formula; space group; system; functional; remark; result
Tl2Ti4O9; P42/m; (120) facet; ML-DFT (r2SCAN); -; ionisation energy 6.00 eV
Hf6Zr18CoN7; Cmcm; -; ML-DFT (r2SCAN); -; heat of formation -0.92 eV atom⁻¹
tetragonal BaSrTi2O6 (110) [perovskite (100)]/orthorhombic ZnAs (001) interface, coincidence cell 2; -; -; ML-r2SCAN+rVV10; this method failed a lab check; interface separation energy 0.69 J/m2
amorphous Ge30As29Se23Te18; -; -; ML-hybrid DFT (HSE06); a learned potential made the glass; predicted bandgap energy with band tails omitted 1.56 eV